Machine-learning estimates for possibly hypothetical materials (not calculations).

| crystal | space group | functional | result |
|---|---|---|---|
| HoPt$_{12}$ | I4/mmm | ML-DFT-r2SCAN | electron-phonon resistivity at 300 K 30 uOhm cm |
| Pb(001) on LiF(001) (rock salt structure) | - | ML-r²SCAN+rVV10 with HSE06 band edges | Schottky barrier to the conduction band 6.1 eV |